Surrogate-model predictions

| Compound | Functional | Remark | Result |
|---|---|---|---|
| orthorhombic MoGe₂(001) deposited on tetragonal MoO₂(100) | ML-predicted r2SCAN+rVV10 | - | interface separation energy 1.7 J/m^2 |
| Mg(0001)/Sn-terminated Ti₂SnC(0001) stack | ML-predicted r2SCAN+rVV10 | this method has passed no lab check, and failed one on pairs that react | work of interfacial separation per unit area 1.6 J/m^2 |
| P63/mmc Ru(0001) on P6/mmm LaCu2(0001) | ML-predicted r2SCAN+rVV10 | - | interface separation energy 3.6 J/m^2 |
| cubic Ir(110) deposited on α-Co₂Si(100) | ML-predicted r2SCAN+rVV10 | - | interface separation energy 5.8 J/m^2 |
| MAX-phase Zr₂InN(0001) deposited on tetragonal Ba₂CaWO₆(101) | ML-predicted r2SCAN+rVV10 | this method failed a lab check: work of separation | interface separation energy 0.8 J/m^2 |
| Fm-3m Ir(111) on P63/mmc TiSe(10-10) | ML-predicted r2SCAN+rVV10 | - | interface separation energy 3.1 J/m^2 |
| P4/mmm Ba2Nb5O9(001) on I4/mmm WSi2(101) | ML-predicted r2SCAN+rVV10 | - | interface separation energy 1.6 J/m^2 |
| I4/mcm CuAl2(110) on P4/mmm TiAl(110) | ML-predicted r2SCAN+rVV10 | - | interface separation energy 2.8 J/m^2 |